Within ML-DFT (r2SCAN), a Ga3La gate electrode on a-SiO2 (remark: a learned potential made the glass) is found to have an unrelaxed work of separation of 1.25 J/m2.

Within ML-DFT (r2SCAN), a V3Pt gate electrode on a-SiO2 (remark: a learned potential made the glass) is found to have an unrelaxed work of separation of 1.64 J/m2.

Within ML-DFT (r2SCAN), a Nb3Tl gate electrode on a-HfO2 (remark: a learned potential made the glass) is found to have an unrelaxed work of separation of 1.31 J/m2.

Within ML-DFT (r2SCAN), a Sn3Pt gate electrode on a-Al2O3, with 4.5 O/nm² at the interface (remark: a learned potential made the glass) is found to have an unrelaxed work of separation of 2.12 J/m2.

Within ML-DFT (r2SCAN), a Ni3Mn gate electrode on a-Al2O3, with 2 O/nm² at the interface (remark: a learned potential made the glass) is found to have an unrelaxed work of separation of 1.82 J/m2.

a crystalline Nb3V gate electrode on a-HfSiO4 was studied in ML-DFT (r2SCAN) (remark: a learned potential made the glass), where its unrelaxed work of separation equals 2.43 J/m2.

LuTi on amorphous Al2O3 with 7 O/nm² between them was studied in ML-DFT (r2SCAN) (remark: a learned potential made the glass), where its unrelaxed work of separation equals 2.98 J/m2.

Within ML-DFT (r2SCAN), an IrZn gate electrode on a-SiO2 (remark: a learned potential made the glass) is found to have an unrelaxed work of separation of 0.43 J/m2.

a crystalline HfVN2 gate electrode on a-ZrO2 was studied in ML-DFT (r2SCAN) (remark: a learned potential made the glass), where its unrelaxed work of separation equals 2.59 J/m2.

a crystalline Ta3NbN4 gate electrode on a-HfO2, with 4.5 O/nm² at the interface was studied in ML-DFT (r2SCAN) (remark: a learned potential made the glass), where its unrelaxed work of separation equals 4.82 J/m2.

a largely disordered Rh gate electrode on a-Al2O3 was studied in ML-DFT (r2SCAN) (remark: a learned potential made the glass), where its unrelaxed work of separation equals 1.34 J/m2.

Within ML-DFT (r2SCAN), a Fe3W gate electrode on a-ZrO2 (remark: a learned potential made the glass) is found to have an unrelaxed work of separation of 2.62 J/m2.

Within ML-DFT (r2SCAN), a crystalline Pt3Ni gate electrode on a-HfO2 (remark: a learned potential made the glass) is found to have an unrelaxed work of separation of 1.43 J/m2.

Within ML-DFT (r2SCAN), an AgCu gate electrode on a-ZrO2 (remark: a learned potential made the glass) is found to have an unrelaxed work of separation of 0.70 J/m2.

a Sn3In gate electrode on a-SiO2 was studied in ML-DFT (r2SCAN) (remark: a learned potential made the glass), where its unrelaxed work of separation equals 0.06 J/m2.

Within ML-DFT (r2SCAN), a Ti3Mn gate electrode on a-ZrO2 (remark: a learned potential made the glass) is found to have an unrelaxed work of separation of 4.31 J/m2.